Rough figures, taken from calculations and perturbed at random

| compound | symmetry | case | functional | result |
|---|---|---|---|---|
| WS<sub>2</sub> | P6<sub>3</sub>/mmc | N diffusing interstitially, bulk 2H, singly negative | approximate DFT (r2SCAN) | E<sub>mig</sub> within the (0 0 1) plane 1.94 eV |
| Ga2O3 | C2/m | Cl migration by the interstitial mechanism, β-phase, charge -1 | approximate DFT (r2SCAN) | migration energy barrier along the [0 1 0] direction 0.46 eV |
| ZnO | P63mc | He migration by the interstitial mechanism, wurtzite, charge 0 | approximate DFT (r2SCAN) | migration energy barrier along the [0 0 1] direction 1.32 eV |
| HfO<sub>2</sub> | Pca2<sub>1</sub> | C diffusing interstitially, polar orthorhombic, net charge +4 | approximate DFT (r2SCAN) | migration energy barrier along the [0 0 1] direction 0.51 eV |